Estimates, from a fitted model

Columns: ML-estimated fundamental band gap [electron volts]; ML-estimated bulk modulus K [GPa]; ML-estimated thermal conductivity [W/(m K)]
lithium gallium bismuth telluride (LiGa0.74Bi0.26Te2): 0.9 28.0 1.00
BiCuOS0.4Te0.6: 0.60 78 0.76
tantalum zinc copper oxide (Ta2ZnCuO7): 2.7 160 2.36
Cs2RbVGe3Se10: 1.4 16.9 0.54
lithium zinc bismuth oxide (LiZn2BiO4): 2.5 77 2.10
Sb2Se2.8Te0.2: 1.0 32.1 0.71
strontium samarium tantalum oxide (Sr2SmTaO6): 4.4 140 2.10
tetragonal ytterbium zinc oxide (Yb2ZnO4) (I4/mmm): 4.3 142 4.35
hexagonal potassium beryllium arsenide (KBeAs) (P63/mmc): 1.7 39.0 10.8
Dy2(MoO4)3: 3.5 61 2.58
B12Ga10O41Sr8: 5.0 82 3.13
calcium beryllium oxide (CaBe2O3): 7.3 122 8.6
sodium iron tin sulfide (Na3Fe3SnS7): 1.3 34.5 1.84
InCuSiSe4: 1.9 42.9 1.62
H9.85N15O2F0.15: 4.4 13.0 1.84
Rb0.4Cs1.6AgBr2I: 3.3 14.2 0.244